Output of a DFT surrogate (not calculations):

formula; theory; remark; predicted Tauc gap [eV]
a-(HfO₂)₀.₅₅(TeO₂)₀.₄₅; ML-r2SCAN with HSE06's shift; "a learned potential made the glass; this method failed a lab check"; 3.93
a-(P₂O₅)₀.₆₉(La₂O₃)₀.₁₈(Ta₂O₅)₀.₁₃; ML-r2SCAN with HSE06's shift; "a learned potential made the glass; this method failed a lab check"; 5.80
a-(Sc₂O₃)₀.₇₈₃(La₂O₃)₀.₁₀₄(MgO)₀.₁₁₃; ML-r2SCAN with HSE06's shift; "a learned potential made the glass; this method failed a lab check"; 5.39
a-Ge₆₂Te₂₂Se₁₆; ML-r2SCAN with HSE06's shift; "a learned potential made the glass; this method failed a lab check"; 0.40
a-Sb₁₀Se₆₉S₂₁; ML-r2SCAN with HSE06's shift; "a learned potential made the glass; this method failed a lab check"; 1.44
a-(Al₂O₃)₀.₃₆₉(Ta₂O₅)₀.₁₉₇(HfO₂)₀.₃₆₁(Sc₂O₃)₀.₀₇₄; ML-r2SCAN with HSE06's shift; "a learned potential made the glass; this method failed a lab check"; 5.05
amorphous Si52Y17Al15Hf16 oxynitride with 56% N; ML-r2SCAN with HSE06's shift; "a learned potential made the glass; this method failed a lab check"; 4.06
a-Ga₆Ge₁₈Sb₇₆; ML-r2SCAN with HSE06's shift; "a learned potential made the glass; this method failed a lab check"; 0.29